Estimates, from a fitted model

ML-estimated bandgap [eV]:
ScV₂NO₅, 2.10
K₄BiAs₃Se₇, 1.15
Ta₂In₅S₆Br₃, 1.55
Si₂.₂₅Ge₀.₇₅Bi₃S₁₀.₅, 1.66
SrHoTlSe₃, 2.03
Ag₂BeCdSe₅Ge, 1.71
DyAsSe₄ [I4₁/acd, no. 142], 1.44
KP₅Fe₂O₁₅, 3.52
NaBiSeO [P4/nmm, no. 129], 1.08
Cd4SSe2Te, 1.60
Zn₀.₉₈Fe₀.₀₂O, 3.33
BeSe0.9S0.1, 3.88
Si0.02Ge0.98, 0.74
PbI4, 1.64
Cs₂LiYbCl₆ [Fm3̄m, no. 225], 4.09
Mg2Ta2VCoO11, 2.25
BaBSBr [Cmme, no. 67], 3.34
Rb₂Te₀.₇S₀.₃F₆, 4.69
Na3TaO4, 4.69
Ba₁.₇₅Sr₀.₂₅CuCl₂O₂, 2.09
Er₁.₉Sc₀.₁Mo₃O₁₂, 3.43
CeZn₃Sb₃, 0.14
Zn3.88Mg0.12Sb3, 0.72
Tl₃Bi(PbO₄)₃, 1.87
Fe3Si3ClO8, 3.34
Na2Al2SnS6, 2.87
Bi₀.₂₄P₀.₇₆, 0.29
Cs2NaGdI6, 3.40
KNa₃SnSe₄, 2.21
Rb2Ga2SnS6, 2.72
Te₂CO₆, 4.08
ZnLiAsO4, 4.89